a-As-Ge-Se-Te (23 at.% Ge, 19 at.% Se and 9 at.% Te, balance As) by ML-r2SCAN+rVV10 (remark: a learned potential made the glass) -> ΔE_form 0.0 eV per atom
rhombohedral Sb2Te2Se (R-3m, rhombohedral), Te_Se defect, optimal growth conditions for forming the defect by ML-r2SCAN+rVV10 with HSE06 band edges (remark: further charges may be stable) -> formation energy (EF = Eg/2) 0.1 eV
monoclinic Rh12Ga18YCa2 (C2/m, monoclinic), v_Ga^× defect, under gallium-rich conditions by ML-r²SCAN -> formation energy E_f 1.6 eV
RhSn2/Ge (001) interface by ML-r2SCAN with HSE06 band edges (remark: this method failed a lab check) -> Schottky barrier height for electrons 0.7 eV
β-AlGaO3/β-(AlxIn1−x)2O3 (x = 0.75) heterojunction, (010) orientation, at the in-plane lattice constant of β-Al0.75In0.25GaO3 by an ML model of a dielectric-dependent hybrid + SOC (remark: this method failed a lab check) -> valence-band offset (β-AlGaO3 minus β-Al1.5In0.5O3) 0.2 eV
cubic YMn2SbO6 (Fm-3m, cubic), v_Y defect, optimal growth conditions for forming the defect by ML-r2SCAN with HSE06 band edges (remark: further charges may be stable) -> formation energy (EF = Eg/2) 0.7 eV
amorphous hafnium aluminum oxide (Hf0.56Al0.44O1.78) by ML-r2SCAN with HSE06's shift (remark: a learned potential made the glass; this method failed a lab check) -> predicted optical gap E_opt from Tauc extrapolation 5.7 eV
rhombohedral ReK2CsO4 (R-3m, rhombohedral), 300 K by ML-r²SCAN -> lattice thermal conductivity κ_pure of isotopically pure material 1.0 W/(m·K)